These calculated values have been blurred a little, so none is exact

monoclinic hafnium oxide [P2_1/c], Zr_Hf–Ta_Hf complex
functional: approximate HSE06
ε(+/0) − Ev: 4.38 eV